Surrogate-model predictions

tetragonal ZrO2 (space group P42/nmc), Sb interstitial migration, q = +5 / ML-r2SCAN meta-GGA / migration barrier 2.83 eV
rutile GeO2 (space group P42/mnm), vacancy-assisted diffusion of substitutional Be on Ge sites, q = -6 / ML-estimated r2SCAN meta-GGA / migration barrier 2.21 eV
TiC (space group Fm-3m), F migration by the vacancy mechanism, rock-salt, on C's site, paired with a vacancy of C / surrogate r2SCAN meta-GGA / migration barrier 3.78 eV
ZrSiO4 (space group I41/amd), vanadium migration by the interstitial mechanism, zircon-type, charge +5 / surrogate r2SCAN meta-GGA / migration barrier 0.97 eV
rutile SnO2 (space group P42/mnm), Mn interstitial migration, q = 0 / ML-r2SCAN meta-GGA / migration barrier 0.31 eV
3C-SiC (space group F-43m), Nb interstitial migration, q = +3 / estimated HSE06 hybrid DFT / migration barrier 2.46 eV
ordered ferroelectric HfZrO4 (space group Pc), Ta interstitial migration, q = +1 / ML-predicted r2SCAN meta-GGA / migration barrier 2.1 eV
α-quartz SiO2 (space group P3221), C interstitial migration, q = +2 / estimated r2SCAN meta-GGA / migration barrier 1.62 eV